Neural-network predictions for real and hypothetical materials:

With ML-r2SCAN, we obtain for NbV3C2 (space group Imma, No. 74) a ρ(300 K) of 29.0 μΩ cm.
Calculations on Sr2ScAlB2Rh9 (space group P-3m1, No. 164) with ML-r2SCAN yield a ρ(300 K) of 29.4 μΩ cm.